These calculated values have been blurred a little, so none is exact

We ran approximate r2SCAN on Mg atom at an interstitial site, q = +2 in zinc-blende GaP and found that its energy barrier for diffusion (excluding formation) (in all three dimensions) is 1.15 eV. We ran approximate HSE06 on S on As's site next to interstitial H in zinc-blende GaAs and found that its binding energy (positive if they attract) (Fermi level at the valence band's top) is -0.47 eV. When substitutional Sn on the Ga site directly beside Hf occupying one Ga site in beta-Ga2O3 is calculated with approximate HSE06 (remark: at or just beyond a band edge in HSE06), the (+2/0) level measured from the valence band maximum is 4.7 eV. When a complex of a single Si vacancy and As substituting for Si at nearest-neighbour separation in 4H-SiC (P63mc) is calculated with approximate HSE06 (remark: As_Si–v_Si(0) can rearrange into a lower defect; As_Si–v_Si can rearrange into a lower defect; v_Si can rearrange into a lower defect), the association energy for As_Si(+1) + v_Si(-1) → As_Si–v_Si(0) is 1.21 eV. When the nearest-neighbour pair of the C-on-Si substitution and the P-on-Si substitution in zinc-blende SiGe (F-43m) (an ordered alloy) is calculated with approximate HSE06 (remark: C_Si–P_Si(+1) can rearrange into a lower defect; C_Si(0) can rearrange into a lower defect; P_Si(+1) can rearrange into a lower defect), the Fermi-level-dependent binding energy at the conduction band's bottom is -0.26 eV. We ran approximate r2SCAN on F on interstitial sites, q = -1 in Si (Fd-3m) (diamond-cubic) and found that its activation energy for migration (in all three dimensions) is 0.43 eV. When the Ge_La-Ge_La complex in hexagonal La2O3 is calculated with approximate HSE06, the defect-pair binding energy for Ge_La(-1) + Ge_La(+1) → Ge_La–Ge_La(0) is 0.36 eV. When mobile interstitial As in the +1 charge state in WS2 (bulk 2H, unpaired electrons: 2) is calculated with approximate r2SCAN (remark: r2SCAN's barrier changed by -0.22 eV from the smaller supercell to the larger, so it may not be converged in the cell's size), the hopping barrier for long-range diffusion (within the (0 0 1) plane) is 0.5 eV. When Mg on Si's site next to Mg on Si's site in β-Si3N4 is calculated with approximate HSE06 (remark: the host may rearrange around Mg_Si–Mg_Si(0); the host may rearrange around Mg_Si–Mg_Si(-1)), the thermodynamic 0/-1 level above the valence band is 0.88 eV. We ran approximate HSE06 on the O monovacancy and the As-on-Ge substitution on neighbouring sites in rutile GeO2 and found that its transition level above valence band (+1/-1) is 4.25 eV. We ran approximate HSE06 on F on the O sublattice in the first coordination shell of a single Ti atom replacing Hf in HfSiO4 (I41/amd) and found that its -1/-3 charge-state transition energy above the VBM is 6.71 eV. We ran approximate HSE06 on Mg at a site normally held by Si immediately neighbouring substitutional Al on the Si site in low quartz (SiO2) and found that its binding energy of the -2 complex is -0.23 eV.